{"compound": "Cs2CO3", "space_group": "C2/m", "method": "ML-r²SCAN+rVV10", "effective mass of holes [m₀]": 8.6}
{"compound": "melt-quenched amorphous Si–Y–Ta–O (21.7 at.% Si, 9.6 at.% Y, 3.1 at.% Ta and 65.6 at.% O)", "method": "an ML model of a learned potential", "volumetric mass density [g cm⁻³]": 3.56}